Estimates from a network trained on simulations for materials that may not exist (not simulated directly)

Formula, Space group, System, Method, Median lifetime (heat carriers) [ps]
BaGe7Si4Sn8, R-3, absolute temperature 300 K, ML-DFT-r2SCAN, 33.8
Cr2Mg2O5, P21/c, absolute temperature 300 K, ML-DFT-r2SCAN, 12.7